* Rb2Sb4O11(0 0 1) (space group C2/m, no. 12): ML-r2SCAN surface energy σ 0.9 J/m²
* Sr2OTe (space group Pmmn), (001) surface: ML-r2SCAN VBM depth below vacuum 4.3 eV
* rhombohedral TlBiS2(10-14) grown on tetragonal AgTaF6(001): ML-r2SCAN+rVV10 (remark: this method failed a lab check) work of separation 0.6 J/m²
* Cd2OTe (space group I-42d, no. 122): ML-r2SCAN static dielectric constant κ 15